Estimates, from a fitted model

Columns: ML-estimated band gap [eV]; ML-estimated formation enthalpy [eV/atom]; ML-estimated bulk modulus B [GPa]; ML-estimated melting temperature T_m [kelvin]; ML-estimated total thermal conductivity [W/(cm K)]
HoS3Sm: 2.20 -2.35 81 1859 0.0138
Ca3Fe2O5Br2: 2.03 -2.46 73 1515 0.0485
Ba2SnTe2Se2: 1.26 -1.41 26.4 1297 0.0068
RbAgBi2Se2Cl4: 1.65 -0.94 31.3 774 0.00425
K0.05Ti0.95O2: 3.20 -3.25 169 1892 0.0460
Er0.2Ho1.8HfS5: 1.54 -2.13 90 1867 0.0121
Cs2BaLuCl6: 3.19 -2.47 22.3 1142 0.0214
TlAl0.97Ga0.03Te2: 1.29 -0.52 22.8 1121 0.0055
Li2RuO2.88Sb0.12: 0.32 -1.73 113 1306 0.0379
AgZn2KS4 [I-42m]: 2.21 -0.80 44.9 1081 0.0113
CsLaSiS4: 4.03 -1.74 24.3 1390 0.0092
Ba4AlAgSe6: 2.65 -1.80 42.6 1520 0.0065
SrTl2SnSe4 [I-42m]: 1.39 -0.87 25.4 1048 0.00451
Ba2LaRb5S6: 3.37 -1.80 26.0 1356 0.0073
CdCu2GeSe0.88O3.12: 1.60 -1.06 86 1188 0.0175
Ca2Ta0.75Nb1.25O7: 3.83 -3.23 131 1965 0.0127